Approximate values from a learned model.

Calculations on amorphous Sn53Sb24Te13Ge10 with ML-r2SCAN+rVV10 (remark: a learned potential made the glass) yield a Young's modulus of elasticity of 40.0 GPa. Calculations on amorphous Hf54H46 (mass density 1.543 g cm⁻³) with ML-r2SCAN+rVV10 (remark: a learned potential made the glass) yield a Young's modulus of elasticity of 91 GPa.